Within ML-r2SCAN, orthorhombic Sr$_2$RhMg$_3$ [Fmmm, No. 69] is found to have an interband imaginary permittivity ε″ at 0.5 eV of 72.
amorphous Si60B25H15 at 3.189 g/cm³ was studied in ML-r2SCAN+rVV10 (remark: a learned potential made the glass; the potential biases the coordination), where its CN_avg equals 4.7.